Surrogate-model predictions

{"compound": "wurtzite GaN", "system": "Ca_Ga-Ti_Ga pair", "method": "ML-HSE06", "complex binding energy with E_F at the valence band's top [eV]": 0.34}
{"compound": "wurtzite AlN", "system": "Hf_Al-Sn_Al complex", "method": "ML-estimated HSE06", "equilibrium binding energy at the valence band's top [eV]": -0.56}
{"compound": "monoclinic ZrO2", "space_group": "P21/c", "system": "P at a Zr site paired with a Cu atom at an interstitial site", "method": "ML-HSE06", "complex binding energy with E_F at the host's own trapped hole's level [eV]": 0.35}
{"compound": "alpha-quartz SiO2", "space_group": "P3221", "system": "F on the O sublattice with Na at an interstitial site as its nearest neighbour", "method": "surrogate HSE06", "stabilization energy of the pair in F_O(-1) + Na_i(+1) → F_O–Na_i(0) [eV]": 1.71}
{"compound": "HfZrO4", "space_group": "Pc", "system": "Ti on Zr's site next to Y on Zr's site, an ordered alloy", "method": "estimated HSE06", "binding energy of the pair in charge state -2 [eV]": -0.11}
{"compound": "quartz-type GeO2", "system": "Be_i-Cl_i complex", "method": "surrogate HSE06", "binding energy (Fermi level at mid-gap) [eV]": 0.97}
{"compound": "rock-salt MgO", "system": "K_i defect and Li at a site normally held by Mg on neighbouring sites", "method": "ML-HSE06", "energy gain upon Li_Mg(-1) + K_i(+1) → Li_Mg–K_i(0) [eV]": 0.8}
{"compound": "4H-SiC", "system": "Ge on Si's site next to interstitial Na", "method": "ML-estimated HSE06", "fixed-charge binding energy (q = +1) [eV]": 0.09}
{"compound": "silicon", "system": "first-neighbour pair formed by one Sb atom in place of a host Si atom and the Cu_i defect", "method": "ML-estimated HSE06", "binding energy evaluated at the conduction band's bottom [eV]": 0.25}
{"compound": "monoclinic HfO2", "space_group": "P21/c", "system": "Si atom occupying a Hf site beside Fe in place of one Hf atom", "method": "ML-estimated HSE06", "binding energy at E_F = the conduction band's bottom [eV]": -0.45}
{"compound": "monoclinic Ga2O3", "system": "Re_Ga substitutional defect and one Li atom in an interstitial position side by side", "method": "surrogate HSE06", "charge-neutral pair binding energy [eV]": 0.1}
{"compound": "zircon-type HfSiO4", "system": "Mg substituting for Hf directly beside the C_i defect", "method": "surrogate HSE06", "binding energy (positive if they attract) (between neutral defects) [eV]": 7.4}
{"compound": "wurtzite ZnO", "space_group": "P63mc", "system": "Si_O-H_i complex", "method": "ML-predicted HSE06", "charge-conserving binding energy for Si_O(0) + H_i(+1) → Si_O–H_i(+1) [eV]": 0.43}
{"compound": "cubic BN", "system": "C interstitial next to an interstitial Ni atom", "method": "ML-HSE06", "pair binding energy for a Fermi level at the valence band's top [eV]": -1.35}
{"compound": "InGaZnO4", "space_group": "P2/m", "system": "P on the Ga site paired with a Ga vacancy, an ordered alloy", "method": "ML-predicted HSE06", "binding energy for all-neutral constituents [eV]": 4.57}
{"compound": "α-Al2O3", "system": "1NN complex of Y substituting for Al with one Hf atom in place of a host Al atom", "method": "ML-HSE06", "binding energy (positive if they attract) (Fermi level at the valence band's top) [eV]": -0.1}